ML-r2SCAN+rVV10 with HSE06 band edges predicts that Mg on Sc's site in ScInS3 [Cmc21] (remark: further charges may be stable) has a transition level above valence band (+1/0) of 0.13 eV. ML-r2SCAN with HSE06's shift predicts that amorphous germanium-antimony-tellurium-selenium (17 at.% Ge, 7 at.% Sb, 5 at.% Te and 71 at.% Se) (remark: a learned potential made the glass; this method failed a lab check) has an estimated Tauc gap of 1.52 eV. ML-HSE06 gives ZrTi7Br8Cl4 [P-3m1] an estimated band gap of 1.10 eV. ML-r2SCAN with HSE06 band edges predicts that Au on O's site in InSbO4 [P21/c] (in the growth that favours it most) (remark: further charges may be stable) has a formation energy with Fermi level in mid gap of 2.70 eV.